At the ML-r2SCAN+rVV10 level, a bilayer of CoC2N2S2 (remark: this method failed a lab check) shows a W_sep of 0.219 J/m^2. At the ML-HSE06 level, K_{i} in WPdK2S4 (No. 70) (remark: further charges may be stable) shows a (+/0) charge transition level above the VBM of 1.60 eV.